* ruthenium(0001) contact to hafnium disulfide monolayer: ML-r2SCAN+rVV10 ideal work of separation (unrelaxed) 1.62 J/m²
* monolayer WSi2N4 on AuIn2(111): ML-r2SCAN+rVV10 ideal work of separation (unrelaxed) 0.30 J/m²
* monolayer GaS on Ru(10-10): ML-r2SCAN+rVV10 ideal work of separation (unrelaxed) 1.39 J/m²
* rhodium(100) contact to tin selenide monolayer: ML-r2SCAN+rVV10 ideal work of separation (unrelaxed) 3.11 J/m²
* monolayer WSSe (Se side down) on Tl(0001): ML-r2SCAN+rVV10 ideal work of separation (unrelaxed) 0.41 J/m²
* arsenic(0001) contact to gallium selenide monolayer: ML-r2SCAN+rVV10 ideal work of separation (unrelaxed) 0.24 J/m²
* gold(110) contact to tin monoxide monolayer: ML-r2SCAN+rVV10 ideal work of separation (unrelaxed) 1.25 J/m²
* tantalum disulfide contact to platinum ditelluride monolayer: ML-r2SCAN+rVV10 ideal work of separation (unrelaxed) 0.36 J/m²
* cadmium(10-10) contact to gallium telluride monolayer: ML-r2SCAN+rVV10 ideal work of separation (unrelaxed) 0.32 J/m²
* zirconium silicon sulfide contact to hafnium disulfide monolayer: ML-r2SCAN+rVV10 ideal work of separation (unrelaxed) 0.26 J/m²
* iridium oxide (110) contact to molybdenum disulfide monolayer: ML-r2SCAN+rVV10 ideal work of separation (unrelaxed) 0.54 J/m²
* aluminum(110) contact to platinum disulfide monolayer: ML-r2SCAN+rVV10 ideal work of separation (unrelaxed) 1.01 J/m²
* yttrium(0001) contact to platinum disulfide monolayer: ML-r2SCAN+rVV10 ideal work of separation (unrelaxed) 4.60 J/m²
* monolayer ZrNCl on Hf(10-10): ML-r2SCAN+rVV10 ideal work of separation (unrelaxed) 1.16 J/m²
* monolayer HfS2 on Hf(0001): ML-r2SCAN+rVV10 ideal work of separation (unrelaxed) 2.71 J/m²
* yttrium(0001) contact to germanium selenide monolayer: ML-r2SCAN+rVV10 ideal work of separation (unrelaxed) 4.29 J/m²
* nickel(100) contact to bismuth oxychloride monolayer: ML-r2SCAN+rVV10 ideal work of separation (unrelaxed) 0.72 J/m²
* gold(111) contact to MoSSe monolayer (Se side down): ML-r2SCAN+rVV10 ideal work of separation (unrelaxed) 0.63 J/m²
* tungsten disilicide (110) contact to zirconium trisulfide monolayer: ML-r2SCAN+rVV10 ideal work of separation (unrelaxed) 1.77 J/m²
* aluminum(100) contact to hafnium disulfide monolayer: ML-r2SCAN+rVV10 ideal work of separation (unrelaxed) 0.39 J/m²
* vanadium ditelluride contact to WSSe monolayer (Se side down): ML-r2SCAN+rVV10 ideal work of separation (unrelaxed) 0.29 J/m²
* zirconium ditelluride contact to bismuth oxybromide monolayer: ML-r2SCAN+rVV10 ideal work of separation (unrelaxed) 0.21 J/m²
* gold(110) contact to WSi2N4 monolayer: ML-r2SCAN+rVV10 ideal work of separation (unrelaxed) 0.51 J/m²
* monolayer PbI2 on NbSe2: ML-r2SCAN+rVV10 ideal work of separation (unrelaxed) 0.20 J/m²